Formula; Space group; Theory; Result
ordered B₂Te₁.₅Se₁.₅; #160; ML-HSE; estimated minimum direct band gap with spin-orbit coupling 1.91 eV
intermetallic Mn₂Ga₂₂Co₄Sn₇; #127; ML-r²SCAN; DOS at EF 0.329 per eV per atom
BaMnRuRb2; I-4m2; ML-r²SCAN; elastic modulus c33 23 GPa
Nb₂Ni₂AsSi; #26; ML-r²SCAN; absorption cross section per unit volume of a small sphere in water from 400 to 700 nm 12.0 μm²/μm³